Estimates from a network trained on simulations for real and hypothetical materials (not first-principles results)

[ML-r²SCAN+rVV10] Nb₂GaC(0001) [P6₃/mmc]/HfSiO₄(100) [I4₁/amd] interface (remark: this method failed a lab check): work of separation = 1.88 J/m²
[ML-r²SCAN+rVV10] Mg₂GeO₄(111) [Fd-3m]/ZrN(100) [Fm-3m] interface (remark: this method failed a lab check): work of separation = 2.88 J/m²
[ML-r²SCAN+rVV10] TmTl(110) [Pm-3m]/Bi₂O₂Se(112) [I4/mmm] interface (remark: this method failed a lab check): work of separation = 2.35 J/m²
[ML-r²SCAN+rVV10] LuRh₂(111) [Fd-3m]/AgScSe₂(10-10) [P-3m1] interface (remark: this method failed a lab check): work of separation = 2.38 J/m²
[ML-r²SCAN+rVV10] Sr₄P₂O(110) [I4/mmm]/TiC(100) [Fm-3m] interface (remark: this method failed a lab check): work of separation = 0.73 J/m²
[ML-r²SCAN+rVV10] Au(111) [Fm-3m]/Ru₅Si₃(100) [Pbam] interface (remark: this method failed a lab check): work of separation = 3.00 J/m²
[ML-r²SCAN+rVV10] ScPt(110) [Pm-3m]/Ca₂GeO₄(100) [Pnma] interface (remark: this method failed a lab check): work of separation = 1.28 J/m²
[ML-r²SCAN+rVV10] I41/amd Sn(110) on Cmcm Ta3N5(001) (remark: this method failed a lab check): work of separation = 1.13 J/m²
[ML-r²SCAN+rVV10] Fm-3m ScSb(100) on Fm-3m SnTe(110) (remark: this method failed a lab check): work of separation = 0.59 J/m²
[ML-r²SCAN+rVV10] ZnO(10-10) [P6₃mc]/Ba₃P₄(110) [Fdd2] interface (remark: this method failed a lab check): work of separation = 1.15 J/m²
[ML-r²SCAN+rVV10] Ba₂PdF₆(100) [Cmce]/BiNbO₄(010) [Pnna] interface (remark: this method failed a lab check): work of separation = 0.67 J/m²
[ML-r²SCAN+rVV10] VTc(100) [Pm-3m]/B₂O₃(01-11) [P3₁21] interface (remark: this method failed a lab check): work of separation = 1.34 J/m²
[ML-r²SCAN+rVV10] CoAl₂O₄(110) [Fd-3m]/Sb₂Te(0001) [P-3m1] interface (remark: this method failed a lab check): work of separation = 0.42 J/m²
[ML-r²SCAN+rVV10] Cu₂MgSiS₄(110) [Pmn2₁]/SrBi₂Ta₂O₉(100) [Cmc2₁] interface (remark: this method failed a lab check): work of separation = 0.73 J/m²
[ML-r²SCAN+rVV10] Fm-3m HfC(100) on Fd-3m MgCu2(110) (remark: this method failed a lab check): work of separation = 2.31 J/m²
[ML-r²SCAN+rVV10] MgO(100) [Fm-3m]/ZrMo₂(100) [Fd-3m] interface (remark: this method failed a lab check): work of separation = 1.56 J/m²
[ML-r²SCAN+rVV10] HfO₂(001) [P4₂/nmc]/CuCrO₂(1-102) [R-3m] interface, coincidence cell 2 (remark: this method failed a lab check): work of separation = 1.63 J/m²
[ML-r²SCAN+rVV10] R-3 ZnPtF6(01-12) on Pmc21 AlGaN2(010) [wurtzite (10-10)] (remark: this method failed a lab check): work of separation = 1.20 J/m²
[ML-r²SCAN+rVV10] Cu₂ZnGeS₄(001) [I-42m]/Ca₂SnO₄(101) [Pbam] interface (remark: this method failed a lab check): work of separation = 0.87 J/m²
[ML-r²SCAN+rVV10] CuGaTe₂(103) [I-42d]/CaO(100) [Fm-3m] interface (remark: this method failed a lab check): work of separation = 0.53 J/m²
[ML-r²SCAN+rVV10] Pbca HfO2(001) on Cmmm BiTi8O7(010) (remark: this method failed a lab check): work of separation = 2.13 J/m²
[ML-r²SCAN+rVV10] GaN(11-20) [P6₃mc]/NaCl(100) [Fm-3m] interface (remark: this method failed a lab check): work of separation = 0.82 J/m²
[ML-r²SCAN+rVV10] AlInAs₂(100) [P-4m2] [zincblende (110)]/AlSb(110) [F-43m] interface (remark: this method failed a lab check): work of separation = 1.48 J/m²
[ML-r²SCAN+rVV10] Ag(111) [Fm-3m]/Mg₃NF₃(100) [Pm-3m] interface (remark: this method failed a lab check): work of separation = 0.84 J/m²